Estimated by a model fitted to DFT

With ML-estimated DFT-HSE06, we obtain for a bismuth substitutional on silicon neighboring a carbon self-interstitial in 4H-silicon carbide (remark: shallow levels aren't counted) an E$_c$ − ε(+/0) of 1.38 eV.